Machine-learning estimates, not calculations

With ML-r2SCAN+rVV10, we obtain for Ba$_{2}$HfS$_{4}$(001) on top of Cu$_{2}$ZnSnS$_{4}$(001) an ideal work of separation (W$_{sep}$) of 0.73 J m⁻².

With ML-r2SCAN+rVV10, we obtain for Sr(111) on MoSi-ended Mo3Si(001) (A15 structure) (remark: this method has passed no lab check, and failed one on pairs that react) a separation work of 2.03 J m⁻².

Calculations on P2/c InNbO4(110) on R-3m NaInS2(10-14) with ML-r2SCAN+rVV10 yield an ideal work of separation (W$_{sep}$) of 0.91 J m⁻².

Calculations on Zr$_{3}$O(0001) on top of CuAl$_{2}$(211) with ML-r2SCAN+rVV10 yield an ideal work of separation (W$_{sep}$) of 3.62 J m⁻².

Calculations on F-43m HoNiSb(110) on C2/m Ga2O3(100) with ML-r2SCAN+rVV10 yield an ideal work of separation (W$_{sep}$) of 0.95 J m⁻².

With ML-r2SCAN+rVV10, we obtain for Ni$_{3}$S$_{2}$(21$\bar{3}$1) on top of PbI$_{2}$(0001) (remark: this method failed a lab check: work of separation) an ideal work of separation (W$_{sep}$) of 0.25 J m⁻².

With ML-r2SCAN+rVV10, we obtain for TiAlN$_{2}$(001) [rock salt (100)] on top of RbLuS$_{2}$(0001) (remark: this method failed a lab check: work of separation) an ideal work of separation (W$_{sep}$) of 0.22 J m⁻².

With ML-r2SCAN+rVV10, we obtain for P6/mmm ThNi2(10-11) on P63/mmc Mg(0001) an ideal work of separation (W$_{sep}$) of 1.94 J m⁻².